None of the values below was calculated or measured; each is a machine-learned estimate of what the named method would yield. Some random noise has been added.

In this work, the defect-defect binding energy for the nearest-neighbour configuration of the Te_Ge substitutional defect and an extra Ta atom between lattice sites in Ge (Fd-3m) (remark: all defects neutral) at the ML-predicted HSE06 level is 0.75 eV.
Applied to the Bi(0001)-on-B-ended CuAl2-type W2B(001) interface carrying H at 5.7 atoms per nm² (remark: this method has passed no lab check, and failed one on pairs that react), ML-predicted r2SCAN+rVV10 gives the interfacial work of separation (both surfaces relaxed, impurity retained by the one that binds it more strongly) as 0.9 J/m².
Method: ML-predicted r2SCAN; property: segregation energy per dopant atom; structure: the Ga_Si substitutional defect at the Sc/Si(001) interface (remark: an idealized interface); value: -1.1 eV.
Density functional theory with ML-predicted r2SCAN puts the work of adhesion (energy per area to part the interface into relaxed surfaces, leaving the impurity where the energy is lower) for the TiAl(101)/orthorhombic perovskite-type CaZrO3(001) junction incorporating 9.8 atoms of N per square nanometre (remark: not checked against measurements) at 1.3 J/m2.
For a system consisting of C occupying one O site in the first coordination shell of one C atom in place of a host O atom in orthorhombic Si2N2O, the ML-predicted HSE06 neutral complex binding energy is 3.3 eV.
For the binding energy for a single Bi atom replacing O directly beside P at a site normally held by Ge in quartz-type GeO2 (remark: all defects neutral), the ML-predicted HSE06 value is 1.7 eV.
The value we adopt for the ML-predicted r2SCAN+rVV10 relaxed interfacial work of separation of the interface between Sn(100) and HfN(001) (rock salt structure) containing 2.7 atoms/nm² of Si (remark: this method has passed no lab check, and failed one on pairs that react) is about 1.2 J/m2.
